Estimates, from a fitted model

Columns: ML-estimated highest phonon frequency [cm⁻¹]; ML-estimated thermal conductivity λ [W/(m K)]; ML-estimated Young modulus [GPa]
TbAuIn2 = 174 21.9 101
As3Mo3O11 = 877 4.30 88
MgSm2PtO5 = 665 2.69 191
Ag2F2Pb3S9Te3 = 403 0.56 35.0
AuO2 = 727 18.8 95
Bi2Br9K3 = 190 0.331 17.5
Nd2V2O7 = 742 2.17 203
Ca2BO4 = 1361 4.29 96
HfF = 321 6.0 124
AgBi2Ce = 133 12.9 70
Zn0.96Fe0.04O = 561 17.7 117
ClO3SeTm = 809 2.34 53
Co2O2Tl = 559 6.7 77
Cl3Cr5O12 [P1, no. 1] = 1008 2.76 30.7
Sr2Fe0.15Co0.85Te0.91O6 = 741 2.70 142
Na8.2Li0.8O3N = 504 2.49 60
Na6O25S2W6 = 1092 1.76 55
BaGeK2O4 = 754 1.70 60
Mn2O3Se2Y2 = 501 2.58 105
NaCa(ZnO3)2 = 845 2.19 95
NdAl0.8Fe2.2B4O12 = 1308 5.6 182
I3O9Sm = 806 1.12 57
AuCl4Cs = 375 0.69 13.0
Ba2O8S3 = 1092 2.07 39.5
SiSn2S4 = 559 1.02 35.1
NaInS2O6 = 1107 1.98 45.8
Hf0.4Zr0.6SiO4 = 1027 9.9 277
Ca2ClNaO6 = 980 1.80 76
Ge4P4Ru = 408 6.9 173
Cd3Ge2Na2S8 = 416 1.25 37.7
ordered CuTe0.5S1.5 = 366 1.80 58
Br4PdTl2 = 226 0.66 16.3